Predictions of a model fitted to DFT for real and hypothetical materials:

Crystal  Method  Remark  Result
Y0.5Bi0.5InO3/AgTaO3 on SrTiO3(001)  an ML model of a dielectric-dependent hybrid + SOC  this method failed a lab check  valence band offset of Y<sub>0.5</sub>Bi<sub>0.5</sub>InO<sub>3</sub> with respect to AgTaO<sub>3</sub> 0.34 eV
bismuth scandate–lead zirconate heterointerface (substrate: SrSn<sub>0.25</sub>Ti<sub>0.75</sub>O<sub>3</sub>(001))  an ML model of a dielectric-dependent hybrid + SOC  this method failed a lab check  valence band offset of BiScO<sub>3</sub> with respect to PbZrO<sub>3</sub> -0.03 eV
La<sub>0.5</sub>Bi<sub>0.5</sub>YO<sub>3</sub>–YAl<sub>0.5</sub>Lu<sub>0.5</sub>O<sub>3</sub> heterointerface (substrate: BaZrO<sub>3</sub>(001))  an ML model of a dielectric-dependent hybrid + SOC  this method failed a lab check  valence band offset of La<sub>0.5</sub>Bi<sub>0.5</sub>YO<sub>3</sub> with respect to YAl<sub>0.5</sub>Lu<sub>0.5</sub>O<sub>3</sub> 0.49 eV
β-Al1.5In0.5O3/β-AlIn0.25Ga0.75O3 on β-Al0.75In0.25GaO3(010)  an ML model of a dielectric-dependent hybrid + SOC  this method failed a lab check  valence band offset of β-Al<sub>1.5</sub>In<sub>0.5</sub>O<sub>3</sub> with respect to β-AlIn<sub>0.25</sub>Ga<sub>0.75</sub>O<sub>3</sub> -0.16 eV
lanthanum scandate–BaZr<sub>0.25</sub>Sn<sub>0.75</sub>O<sub>3</sub> heterointerface (substrate: Ba<sub>0.5</sub>Pb<sub>0.5</sub>SnO<sub>3</sub>(001))  an ML model of a dielectric-dependent hybrid + SOC  this method failed a lab check  valence band offset of LaScO<sub>3</sub> with respect to BaZr<sub>0.25</sub>Sn<sub>0.75</sub>O<sub>3</sub> 0.47 eV
β-(In<sub>0.25</sub>Ga<sub>0.75</sub>)<sub>2</sub>O<sub>3</sub>–β-Al<sub>0.25</sub>In<sub>0.25</sub>Ga<sub>1.5</sub>O<sub>3</sub> heterointerface (substrate: β-Al<sub>0.75</sub>In<sub>0.25</sub>GaO<sub>3</sub>(−201))  an ML model of a dielectric-dependent hybrid + SOC  this method failed a lab check  valence band offset of β-In<sub>0.5</sub>Ga<sub>1.5</sub>O<sub>3</sub> with respect to β-Al<sub>0.25</sub>In<sub>0.25</sub>Ga<sub>1.5</sub>O<sub>3</sub> 0.20 eV
β-(Al<sub>0.375</sub>Ga<sub>0.625</sub>)<sub>2</sub>O<sub>3</sub>–β-Al<sub>1.25</sub>In<sub>0.25</sub>Ga<sub>0.5</sub>O<sub>3</sub> heterointerface (substrate: β-Al<sub>0.5</sub>Ga<sub>1.5</sub>O<sub>3</sub>(010))  an ML model of a dielectric-dependent hybrid + SOC  this method failed a lab check  valence band offset of β-Al<sub>0.75</sub>Ga<sub>1.25</sub>O<sub>3</sub> with respect to β-Al<sub>1.25</sub>In<sub>0.25</sub>Ga<sub>0.5</sub>O<sub>3</sub> 0.16 eV
β-(Al<sub>0.75</sub>In<sub>0.25</sub>)<sub>2</sub>O<sub>3</sub>–β-Ga<sub>2</sub>O<sub>3</sub> heterointerface (substrate: β-Al<sub>0.25</sub>Ga<sub>1.75</sub>O<sub>3</sub>(010))  an ML model of a dielectric-dependent hybrid + SOC  this method failed a lab check  valence band offset of β-Al<sub>1.5</sub>In<sub>0.5</sub>O<sub>3</sub> with respect to β-Ga<sub>2</sub>O<sub>3</sub> -0.22 eV
lead titanate–silver niobate heterointerface (substrate: SrTiO<sub>3</sub>(001))  an ML model of a dielectric-dependent hybrid + SOC  this method failed a lab check  valence band offset of PbTiO<sub>3</sub> with respect to AgNbO<sub>3</sub> 0.27 eV
β-Al<sub>0.5</sub>In<sub>0.25</sub>Ga<sub>1.25</sub>O<sub>3</sub>–β-Al<sub>1.25</sub>In<sub>0.5</sub>Ga<sub>0.25</sub>O<sub>3</sub> heterointerface (substrate: β-AlIn<sub>0.5</sub>Ga<sub>0.5</sub>O<sub>3</sub>(010))  an ML model of a dielectric-dependent hybrid + SOC  this method failed a lab check  valence band offset of β-Al<sub>0.5</sub>In<sub>0.25</sub>Ga<sub>1.25</sub>O<sub>3</sub> with respect to β-Al<sub>1.25</sub>In<sub>0.5</sub>Ga<sub>0.25</sub>O<sub>3</sub> 0.27 eV
PbZr<sub>0.25</sub>Ti<sub>0.75</sub>O<sub>3</sub>–SrZr<sub>0.25</sub>Ti<sub>0.75</sub>O<sub>3</sub> heterointerface (substrate: SrTiO<sub>3</sub>(001))  an ML model of a dielectric-dependent hybrid + SOC  this method failed a lab check  valence band offset of PbZr<sub>0.25</sub>Ti<sub>0.75</sub>O<sub>3</sub> with respect to SrZr<sub>0.25</sub>Ti<sub>0.75</sub>O<sub>3</sub> 1.13 eV
SrHf<sub>0.25</sub>Sn<sub>0.75</sub>O<sub>3</sub>–bismuth scandate heterointerface (substrate: K<sub>0.5</sub>Ag<sub>0.5</sub>TaO<sub>3</sub>(001))  an ML model of a dielectric-dependent hybrid + SOC  this method failed a lab check  valence band offset of SrHf<sub>0.25</sub>Sn<sub>0.75</sub>O<sub>3</sub> with respect to BiScO<sub>3</sub> -1.56 eV